Li-Co-Ni-Sn compound LiCo2Ni3Sn3 [P-1, #2] / ML-r2SCAN / plasma energy: 2.99 eV
Sc3Rh2Ga4 [C2/m] / ML-r2SCAN / plasma energy: 3.18 eV
Mg-Zn-Ga-Al compound MgZnGaAl2 [I4mm, #107] / ML-r2SCAN / plasma energy: 6.61 eV
Nb6Co3Ni4As15 [P4/mmm] / ML-r2SCAN / plasma energy: 2.61 eV
La-Au-Ga compound La2Au16Ga [P3m1, #156] / ML-r2SCAN / plasma energy: 3.55 eV
Sc-Pt-Ni-In compound ScPtNiIn [F-43m, #216] / ML-r2SCAN / plasma energy: 5.16 eV
Rh-Ag-Sn compound RhAgSn4 [I4/mcm, #140] / ML-r2SCAN / plasma energy: 3.63 eV
rubidium mercury fluoride Rb5Hg3F12 [P-62m, #189] / ML-r2SCAN / plasma energy: 0.49 eV
yttrium strontium rhodium arsenide YSrRhAs [Amm2, #38] / ML-r2SCAN+rVV10 / plasma energy: 2.68 eV
strontium copper iron oxide SrCu3Fe4O12 [Im-3, #204] / ML-r2SCAN+U / plasma energy: 1.25 eV
Ca2GaTl2 [C2/m] / ML-r2SCAN / plasma energy: 3.13 eV
Ag-Ga-Al compound Ag2Ga4Al3 [C2/m, #12] / ML-r2SCAN / plasma energy: 7.19 eV
SmPuSi3Ge3Pd2 [Cc, #9] / ML-r2SCAN / plasma energy: 1.73 eV
Zr-Mn-Fe compound Zr4MnFe3 [P4/mmm, #123] / ML-r2SCAN / plasma energy: 3.75 eV
YNi2Zn5 [Immm] / ML-r2SCAN, from the Fermi surface / mean free-carrier plasma frequency ωpl: 5.42 eV
Ni-Zn-Sn compound NiZnSn [P4/nmm, #129] / ML-r2SCAN / plasma energy: 6.59 eV
Mg-Zr-Rh compound Mg3ZrRh4 [P4/mmm, #123] / ML-r2SCAN / plasma energy: 5.03 eV
La-Ni-Ag compound La3Ni2Ag4 [C2/m, #12] / ML-r2SCAN / plasma energy: 3.40 eV
yttrium palladium chromium germanide Y2Pd4CrGe3 [P-4m2, #115] / ML-r2SCAN / plasma energy: 2.84 eV
hafnium cobalt palladium phosphide Hf4CoPdP2 [Pm, #6] / ML-r2SCAN / plasma energy: 2.63 eV
Ag2GeTe3 [P-6m2, #187] / ML-r2SCAN+rVV10 / plasma energy: 2.75 eV
Sc-Co-Rh-In compound Sc4CoRhIn2 [R-3m, #166] / ML-r2SCAN / plasma energy: 2.60 eV
Ag2Au5Zn [Pbam] / ML-r2SCAN / plasma energy: 7.26 eV
Y2Hf3Zr30In18Sb12 [Immm, #71] / ML-r2SCAN / plasma energy: 2.19 eV